Please note that all values here are machine-learned estimates of the indicated method's results, not actual calculations or measurements. Some random noise has been added.

For substitutional S complexed with substitutional Ru in Si-I, ML-HSE06 hybrid DFT gives the binding energy for neutral defects (positive means attraction) as 2.1 eV.
Based on ML-r2SCAN+rVV10, the work of separation (relaxed separated slabs minus the joined interface, per unit area, with the impurity on its preferred side) for Tl (0001)/β-gallia-structured Ga<sub>2</sub>O<sub>3</sub> (100) with a sheet density of 1.2e15 O atoms per cm² between film and substrate (remark: this method failed a lab check: a work of adhesion's change between two substrates) is estimated at 0.14 J/m^2.
The binding energy E_b for neutral pair from neutral constituents (energy cost of separating the pair) for the (Be(Cd)–S(Te)) defect complex in zinc-blende cadmium telluride, according to ML-HSE06 hybrid DFT, is 0.02 eV.
Using ML-r2SCAN meta-GGA, we find that the segregation energy (best interface site versus semiconductor bulk, negative values favour pile-up) for one B atom in an interstitial position at the boundary between SiGe (001) and a film of a-Y<sub>2</sub>O<sub>3</sub> (remark: an idealized interface; a learned potential made the glass) is -1.9 eV.
Our ML-HSE06 hybrid DFT estimate of the complex binding energy (sum of the two neutral formation energies minus that of the neutral pair) for the nearest-neighbour pair of substitutional Cl on the S site and Bi occupying one W site in ML WS<sub>2</sub> is 2.5 eV.
For the Ir (001)/Li<sub>2</sub>CO<sub>3</sub> (001) stack with 9.7 atoms/nm² of S between the layers (remark: this method failed a lab check: a work of adhesion's change between two substrates), ML-r2SCAN+rVV10 gives the relaxed separation work (lower of the values for leaving the impurity on the film or on the substrate) as 0.4 J/m^2.
For the Ag (111)/ReB<sub>2</sub> (11-20) stack with 1.1e15 O atoms per square centimetre between the layers (remark: not checked against measurements), the relaxed work of separation (impurity left on the energetically preferred surface) expected from ML-r2SCAN meta-GGA is 0.8 J/m^2.
We report the ML-HSE06 hybrid DFT E_bind (neutral pair from neutral constituents, energy cost of separating the pair) for a La substitutional on Ga adjacent to a Ba substitutional on Ga (La_Ga–Ba_Ga) in zinc-blende gallium(III) antimonide (F-43m) as 1.2 eV.
